Properties predicted by machine learning for known or invented materials

| formula | symmetry | system | functional | result |
|---|---|---|---|---|
| monoclinic Li<sub>9</sub>MgOsPd<sub>7</sub>In<sub>6</sub>(11-2) | P2, No. 3 | - | ML-r2SCAN+rVV10 | surface energy 1.15 J/m2 |
| AgInCr4Se8 | F-43m | (211) surface, from the bulk band edges | ML-HSE06 | ionization energy 5.72 eV |